Learned estimates of DFT results for known or invented materials (not simulated directly):

compound & symmetry & method & compression modulus [GPa] \\
\hline
trigonal Sc2LaP3 & P-3m1 & ML-r2SCAN meta-GGA & 91 \\